crystal; theory; remark; work of separation [J/m²]
C54-structured TiSi2(111)/Ti(0001) interface; ML-r2SCAN+rVV10; this method failed a lab check; 4.21
La2SiO5(−101)/Al(001) interface; ML-r2SCAN+rVV10; this method failed a lab check; 0.95
WO3(−101)/Pd(001) interface; ML-r2SCAN+rVV10; this method failed a lab check; 0.67
Li2SiO3(100)/Sc(0001) interface; ML-r2SCAN+rVV10; this method failed a lab check; 0.92
LaScO3(010)/Cr(110) interface; ML-r2SCAN+rVV10; this method failed a lab check; 1.91
ZrSiO4(101)/Ti(0001) interface; ML-r2SCAN+rVV10; this method failed a lab check; 2.37
Mo2C(101)/Pt3Sn(111) interface; ML-r2SCAN+rVV10; this method failed a lab check; 3.57
Li2O(110)/CoAl(110) interface; ML-r2SCAN+rVV10; this method failed a lab check; 1.28
W2B(101)/Rh(001) interface; ML-r2SCAN+rVV10; this method failed a lab check; 5.77
LaScO3(001)/TiAl(101) interface; ML-r2SCAN+rVV10; this method failed a lab check; 1.82
Mo2C(111)/TiN(001) interface; ML-r2SCAN+rVV10; this method failed a lab check; 2.74
WC-terminated W2C(110)/Al3Sc(111) interface; ML-r2SCAN+rVV10; this method failed a lab check; 3.63
Sn-terminated Ti2SnC(0001)/Ir(111) interface; ML-r2SCAN+rVV10; this method failed a lab check; 3.39
Mo-terminated SrMoO3(001)/RuAl(110) interface; ML-r2SCAN+rVV10; this method failed a lab check; 2.52
MoN(0001)/Ta(110) interface; ML-r2SCAN+rVV10; this method failed a lab check; 5.54
CaTiO3(001)/Al(111) interface; ML-r2SCAN+rVV10; this method failed a lab check; 1.20
PdCoO2(01−12)/Bi(0001) interface; ML-r2SCAN+rVV10; this method failed a lab check; 0.84
Rh(001) on MgSiN2(100) (β-NaFeO2 structure); ML-r2SCAN+rVV10; this method failed a lab check; 2.82
AlF3(11−20)/Ca(111) interface; ML-r2SCAN+rVV10; this method failed a lab check; 1.21
NaF(110)/Re(0001) interface; ML-r2SCAN+rVV10; this method failed a lab check; 0.63
RuB2(210)/Pd(111) interface; ML-r2SCAN+rVV10; this method failed a lab check; 3.77
Pb(001) on Ta2C(01−12) (anti-CdI2 structure); ML-r2SCAN+rVV10; this method failed a lab check; 2.23
Cu3Au(111) on Ti-ended Ti2SnC(0001) (211 MAX structure); ML-r2SCAN+rVV10; this method failed a lab check; 4.12
N-terminated Ta2N(11−21)/W(110) interface; ML-r2SCAN+rVV10; this method failed a lab check; 3.94
Al-terminated Ti2AlN(0001)/Ru(0001) interface; ML-r2SCAN+rVV10; this method failed a lab check; 4.78
RuO2(110)/Zn(0001) interface; ML-r2SCAN+rVV10; this method failed a lab check; 1.66
Pt(001) on VN(110) (rock salt structure); ML-r2SCAN+rVV10; this method failed a lab check; 3.66
MoO2(100)/TiN(001) interface; ML-r2SCAN+rVV10; this method failed a lab check; 1.55
V-terminated V3Si(001)/Na(110) interface; ML-r2SCAN+rVV10; this method failed a lab check; 1.31
V-terminated V2AlC(0001)/Cr(110) interface; ML-r2SCAN+rVV10; this method failed a lab check; 4.92
zinc blende-structured BN(110)/Na(110) interface; ML-r2SCAN+rVV10; this method failed a lab check; 0.53
KBr(001)/Bi(0001) interface; ML-r2SCAN+rVV10; this method failed a lab check; 0.20